Properties predicted by machine learning for real and hypothetical materials (not calculations).

We ran ML-r2SCAN meta-GGA on NiGa2Al2O7(100) surface (P21/m, #11) and found that its ionization potential (IP) is 6.1 eV.
We ran ML-r2SCAN meta-GGA on SrLa2Al2O7 (I4/mmm, #139) (at 300 K) and found that its lattice thermal conductivity κ_pure of isotopically pure material is 8 W/m·K.
When barium diffusion via vacancies in Ba3Sc4SeO8 (Pnma, #62) (ion charge: 2, path: the easiest) is calculated with ML-HSE06 on a learned potential's paths, the migration energy barrier is 1.5 eV.
When a LaScO3/KxAg1−xNbO3 (x = 0.5) heterostructure, strained to Ba0.5Pb0.5TiO3 (001) is calculated with an ML model of a dielectric-dependent hybrid+SOC (remark: this method failed a lab check), the hole barrier from LaScO3 into K0.5Ag0.5NbO3 is -0.4 eV.
When In0.5625Al0.4375As0.3125Sb0.6875/In0.875Ga0.125As on InP(001) is calculated with ML-HSE06+SOC (remark: this method failed a lab check), the hole barrier from In0.5625Al0.4375As0.3125Sb0.6875 into In0.875Ga0.125As is 0.5 eV.
We ran ML-r2SCAN meta-GGA on a neutral arsenic monovacancy (V_As) in zircon-type DyAsO4 (As-rich) and found that its E_form is 10.1 eV.
We ran ML-r2SCAN+rVV10 on Ti2AlN(0001) on a CaCN2(01-12) substrate (remark: this method failed a lab check) and found that its ideal work of separation (W_sep) is 1.5 J m⁻².
When RbCsCaSiS4 (P21) (temperature: 300) is calculated with ML-r2SCAN meta-GGA, the direction-averaged phonon thermal conductivity of the isotopically pure crystal at 300 K from the Boltzmann transport equation with r2SCAN is 0.5 W/m·K.
When Mg2Cu6Al5 (Pm-3) is calculated with ML-r2SCAN meta-GGA, the ħω_p is 4.0 eV.
We ran ML-r2SCAN meta-GGA on SrLa3SbSe4 (Cm, #8) and found that its effective hole mass is 0.7 m_e.
When Er3Fe2Sn3 (Cmcm) is calculated with ML-r2SCAN meta-GGA, the ΔEf is -0.5 eV/atom.
When PAl6Ge2 (C2/m, #12) is calculated with ML-r2SCAN+rVV10, the estimated E_gap is 0.0 eV.
We ran ML-r2SCAN+rVV10 on La2TiO5(001) on a BaSrTi2O6(100) [perovskite (110)] substrate (remark: this method failed a lab check) and found that its ideal work of separation (W_sep) is 1.5 J m⁻².
We ran ML-r2SCAN meta-GGA on Ba2FeCo3Sn8Sb6N4 (I4mm, #107) and found that its modulus of elasticity in shear is 41 GPa.
We ran ML-r2SCAN+U on CrIrSnO6 (P42nm, #102) (at 300 K) and found that its lattice thermal conductivity κ_pure of isotopically pure material is 31 W/m·K.
When Pd3Pb on InAlP2(001) is calculated with ML-r2SCAN meta-GGA, the interface energy is 0.2 J m⁻².